# Output of a DFT surrogate for real and hypothetical materials

rhombohedral La₃P₂Br₃ in #146 | ML-r2SCAN | r2SCAN gap without the coupling 1.63 eV
rhombohedral Lu₂SnBr₂ in #166 | ML-r2SCAN | r2SCAN gap without the coupling 0.18 eV
triclinic C₁₆H₁₇NO₅ in #2 | ML-r2SCAN | r2SCAN gap without the coupling 2.57 eV
monoclinic KRbSiTeS₂ in #12 | ML-r2SCAN | r2SCAN gap without the coupling 2.37 eV
Ag3Ga2AlSe6 in I4/m | ML-r2SCAN | r2SCAN gap without the coupling 1.09 eV
rhombohedral SrNiIn₄O₈ in #160 | ML-r2SCAN | r2SCAN gap without the coupling 0.81 eV
Sr3Sc2O6 in R-3c | ML-r2SCAN | r2SCAN gap without the coupling 4.05 eV
monoclinic La₂Mg₃N₄ in #15 | ML-r2SCAN | r2SCAN gap without the coupling 1.67 eV
triclinic C₁₂H₁₂Cl₄P₂Pd in #2 | ML-r2SCAN | r2SCAN gap without the coupling 2.48 eV
Cs7KCd4Sn2Pd2 in P1 | ML-r2SCAN | r2SCAN gap without the coupling 0.51 eV
orthorhombic FrIn(CN₂)₂ in #60 | ML-r2SCAN | r2SCAN gap without the coupling 3.20 eV
monoclinic Cr₃H₅N₁₃O₂ in #15 | ML-r2SCAN | r2SCAN gap without the coupling 1.52 eV
orthorhombic CsSiAgS₃ in #44 | ML-r2SCAN | r2SCAN gap without the coupling 2.44 eV
trigonal InWReO₈ in #156 | ML-r2SCAN | r2SCAN gap without the coupling 4.04 eV
cubic Cs₂RbSbF₆ in #225 | ML-r2SCAN | r2SCAN gap without the coupling 4.60 eV
triclinic Pu₃Te₃SCl₁₂F in #2 | ML-r2SCAN | r2SCAN gap without the coupling 0.96 eV
triclinic C₁₀H₉O₃N₂ in #2 | ML-r2SCAN | r2SCAN gap without the coupling 2.55 eV
triclinic Li₄CdIn₄Se₅S₄ in #2 | ML-r2SCAN | r2SCAN gap without the coupling 2.06 eV
monoclinic Lu₁₆Zr₁₅SnO₅₆ in #8 | ML-r2SCAN | r2SCAN gap without the coupling 4.43 eV
cubic Cs₂KInF₆ in #225 | ML-r2SCAN | r2SCAN gap without the coupling 6.67 eV
C6H15NO8 in P21 | ML-r2SCAN | r2SCAN gap without the coupling 4.82 eV
rhombohedral Ca₃Zn₂Sb₄S₁₁ in #146 | ML-r2SCAN | r2SCAN gap without the coupling 2.01 eV
orthorhombic KNbB₂O₆ in #33 | ML-r2SCAN | r2SCAN gap without the coupling 4.09 eV
monoclinic K₃(HF)₂(HSO₄)(SO₄) in #5 | ML-r2SCAN | r2SCAN gap without the coupling 6.49 eV